Crystal; Space group; Case; Method; Ionisation energy [eV]
FeInTeO6; P321; (11-20) surface, from the bulk band edges; ML-DFT-HSE06; 8.63